Estimated by a model fitted to DFT

Fm-3m NdSb(100) on F-43m CdTe(110) was studied in ML-predicted r²SCAN+rVV10 (remark: this method failed a lab check: work of separation), where its work of separation W_sep equals 0.55 J/m².

Pm-3m TbMg(110) on I41/amd TiO2(101) was studied in ML-predicted r²SCAN+rVV10 (remark: this method failed a lab check: work of separation), where its work of separation W_sep equals 2.44 J/m².

cubic CoAl2O4 (110) with a cubic CuBr (110) overlayer was studied in ML-predicted r²SCAN+rVV10, where its work of separation W_sep equals 0.87 J/m².

monoclinic TiO (20-1) with a cubic ScAs (100) overlayer was studied in ML-predicted r²SCAN+rVV10, where its work of separation W_sep equals 1.51 J/m².

tetragonal IrO2 (110) with a cubic InTe (110) overlayer was studied in ML-predicted r²SCAN+rVV10, where its work of separation W_sep equals 1.8 J/m².

orthorhombic Mo2C (010) with a cubic LaPd3 (110) overlayer was studied in ML-predicted r²SCAN+rVV10, where its work of separation W_sep equals 3.52 J/m².

Within ML-predicted r²SCAN+rVV10, tetragonal Cu2CdGeTe4 (110) with a tetragonal Cu2CdSiTe4 (110) overlayer is found to have a work of separation W_sep of 1.21 J/m².

cubic AgCl (100) with a cubic CoAl (110) overlayer was studied in ML-predicted r²SCAN+rVV10 (remark: this method failed a lab check: work of separation), where its work of separation W_sep equals 1.29 J/m².

Within ML-predicted r²SCAN+rVV10, rhombohedral BaTiO3 (11-20) with a rhombohedral PdCoO2 (01-12) overlayer (remark: this method failed a lab check: work of separation) is found to have a work of separation W_sep of 0.95 J/m².

tetragonal Zr3GeO8 (001) with a cubic Nb3Al2C (100) overlayer was studied in ML-predicted r²SCAN+rVV10 (remark: this method failed a lab check: work of separation), where its work of separation W_sep equals 2.11 J/m².

Within ML-predicted r²SCAN+rVV10, tetragonal NbTe4 (110) with an orthorhombic YSi (111) overlayer is found to have a work of separation W_sep of 1.24 J/m².

orthorhombic Pb3O4 (100) with a cubic Ca3BiN (110) overlayer was studied in ML-predicted r²SCAN+rVV10, where its work of separation W_sep equals 1.37 J/m².